Surrogate-model predictions

Compound & Symmetry & System & Theory & Result \\
\hline
α-Al2O3 & R-3c & interstitial Be next to interstitial Cu & estimated HSE06 & E$_{b}$ (> 0 is attractive) for (Be$_{i}$-Cu$_{i}$)$^{4+}$ formed from Be$_{i}^{2+}$ + Cu$_{i}^{2+}$ -1.16 eV \\
α-quartz silica & - & Re incorporated on the Si sublattice adjacent to Li in an interstitial position (Re$_{Si}$–Li$_{i}$) & ML-HSE06 & E$_{b}$ (> 0 is attractive) for neutral defects 3.06 eV \\
monoclinic zirconia & P2$_{1}$/c & Ca incorporated on the Zr sublattice adjacent to Li incorporated on the Zr sublattice (Ca$_{Zr}$–Li$_{Zr}$) & surrogate HSE06 & E$_{b}$ (> 0 is attractive) for Fermi level at the host's own trapped hole's level 0.64 eV \\
beta-silicon nitride & P6$_{3}$/m & Li incorporated on the Si sublattice adjacent to Mn incorporated on the Si sublattice (Li$_{Si}$–Mn$_{Si}$) & estimated HSE06 & E$_{b}$ (> 0 is attractive) for (Li$_{Si}$-Mn$_{Si}$)$^{-}$ formed from Li$_{Si}^{-}$ + Mn$_{Si}^{0}$ 1.33 eV \\
monoclinic HfO2 & P21/c & interstitial Cu next to interstitial H & ML-HSE06 & E$_{b}$ (> 0 is attractive) for (Cu$_{i}$-H$_{i}$)$^{0}$ formed from Cu$_{i}^{+}$ + H$_{i}^{-}$ 0.84 eV \\
4H-silicon carbide & P6$_{3}$mc & P incorporated on the C sublattice adjacent to a vacant Si site (P$_{C}$–Va$_{Si}$) & surrogate HSE06 & E$_{b}$ (> 0 is attractive) for (P$_{C}$-Va$_{Si}$)$^{0}$ formed from P$_{C}^{+}$ + Va$_{Si}^{-}$ 2.44 eV \\
bixbyite In2O3 & Ia-3 & Si on O's site next to Sn on In's site & ML-estimated HSE06 & E$_{b}$ (> 0 is attractive) for neutral defects 1.11 eV \\
wurtzite gallium nitride & - & Ge incorporated on the Ga sublattice adjacent to Hf incorporated on the Ga sublattice (Ge$_{Ga}$–Hf$_{Ga}$) & ML-HSE06 & E$_{b}$ (> 0 is attractive) for (Ge$_{Ga}$-Hf$_{Ga}$)$^{0}$ formed from Ge$_{Ga}^{+}$ + Hf$_{Ga}^{+}$ + 2 e⁻ -0.43 eV \\